# Approximate values from a learned model for materials that may not exist (not simulated directly)

MgCo2Te2 [I4/mmm]
functional: ML-r2SCAN
predicted band gap: 0.00 eV

Sc4NiRu2 [R-3m]
functional: ML-r2SCAN
plasma frequency: 3.35 eV

CdS(000-1) with an YIr2 overlayer
functional: ML-r2SCAN
interface energy: -0.43 J/m²

AlF3(01−12) (rhombohedral trifluoride type) with an Ir(111) overlayer
functional: ML-r²SCAN+rVV10
remark: this method failed a lab check
work of separation: 0.38 J/m²

B(01-12) [R-3m]/BAs(110) [F-43m] heterojunction
functional: ML-r²SCAN+rVV10 with HSE06 band edges
valence offset (film less substrate): -0.11 eV

SrNdGaO4 [C2/c]
functional: ML-r2SCAN
remark: 4f levels left out
predicted band gap: 4.30 eV

Na3Ca3AlP4 (11-22) [P63mc], from the bulk band edges
functional: ML-r2SCAN
ionization potential: 3.00 eV

amorphous Cu58Si32H10 (mass density 2.577 g cm⁻³)
functional: ML-r²SCAN+rVV10
remark: a learned potential made the glass
Young's modulus: 139 GPa